{"formula": "SrMg₂ScInRu₃Pt₂", "sg": "No. 99", "xc": "ML-r2SCAN meta-GGA", "stiffness matrix element C33 [GPa]": 121}
{"formula": "Sn₈Ge₅Te", "sg": "No. 66", "xc": "ML-r²SCAN+rVV10", "stiffness matrix element C33 [GPa]": 81}
{"formula": "MnSb2S4", "sg": "Pnma", "xc": "ML-r2SCAN meta-GGA", "stiffness matrix element C33 [GPa]": 43}
{"formula": "Mg7Rh3", "sg": "C2/m", "xc": "ML-r2SCAN meta-GGA", "stiffness matrix element C33 [GPa]": 125}
{"formula": "ZnRhAl5", "sg": "P4/mmm", "xc": "ML-r2SCAN meta-GGA", "stiffness matrix element C33 [GPa]": 153}
{"formula": "La₃Y₉Mo₂Rh₆Au₁₆", "sg": "No. 47", "xc": "ML-r2SCAN meta-GGA", "stiffness matrix element C33 [GPa]": 167}
{"formula": "Sc2FeIr8", "sg": "P4/mmm", "xc": "ML-r2SCAN meta-GGA", "stiffness matrix element C33 [GPa]": 382}
{"formula": "intermetallic MgCaY", "sg": "No. 11", "xc": "ML-r²SCAN+rVV10", "stiffness matrix element C33 [GPa]": 55}
{"formula": "Y2PtAl6Ge4", "sg": "R-3m", "xc": "ML-r2SCAN meta-GGA", "stiffness matrix element C33 [GPa]": 162}
{"formula": "intermetallic La₄Zn₂Pd₅", "sg": "No. 10", "xc": "ML-r2SCAN meta-GGA", "stiffness matrix element C33 [GPa]": 104}
{"formula": "uranium gallium sulfide U₂GaS", "sg": "No. 160", "xc": "ML-r2SCAN meta-GGA", "stiffness matrix element C33 [GPa]": 128}
{"formula": "intermetallic SrBaRu₂Ga₂", "sg": "No. 164", "xc": "ML-r2SCAN meta-GGA", "stiffness matrix element C33 [GPa]": 61}
{"formula": "TiBeZn₂Ag₂S₇", "sg": "No. 2", "xc": "ML-r2SCAN meta-GGA", "stiffness matrix element C33 [GPa]": 80}
{"formula": "Mg14MnCuSb13Rh3", "sg": "R-3", "xc": "ML-r2SCAN meta-GGA", "stiffness matrix element C33 [GPa]": 98}
{"formula": "BaPt5Ga3", "sg": "P-1", "xc": "ML-r2SCAN meta-GGA", "stiffness matrix element C33 [GPa]": 177}
{"formula": "CsCoF6", "sg": "R-3", "xc": "ML-r2SCAN meta-GGA", "stiffness matrix element C33 [GPa]": 33}